Machine-learning estimates for materials that may not exist.

Calculations on AlCo3F9 (space group P212121) with ML-r2SCAN+U yield an energy of formation of -2.80 eV per atom. Calculations on Ti3VC4 (space group R-3m) with ML-DFT-r2SCAN yield a resistivity at 300 K of 33.3 μΩ cm. With ML-r2SCAN+rVV10, we obtain for the (001) face of AgIn2AlSb2Te2 (space group P-4m2) a surface energy of 0.36 J/m². Calculations on glassy AsSbSeS (atomic ratio As:Sb:Se:S = 19:37:20:24) with an ML model of a learned potential yield a density of 4.72 g/cm³. Calculations on Sr9V4Sb2O24 (space group P-3m1) with ML-DFT-r2SCAN yield a shear modulus of 44.8 GPa. With ML-r2SCAN+rVV10, we obtain for a neutral vacant In site (Va_In) in ordered In0.5Ga0.5As (space group I-42d) (In-rich limit) a defect formation energy of 3.72 eV. With ML-r2SCAN+rVV10, we obtain for BaIn2Bi (space group P2/m) an estimated band gap of 0.00 eV. Calculations on Dy2NH2 (space group P-3m1) with ML-DFT-r2SCAN yield a mean linear thermal expansion at 300 K of 9.5 ppm/K.